Surrogate-model predictions

VN(100) [Fm-3m] on AgAlTe2(101) [I-42d] by ML-estimated r²SCAN+rVV10 (remark: this method failed a lab check: work of separation) -> work of separation per unit area 0.58 J m⁻²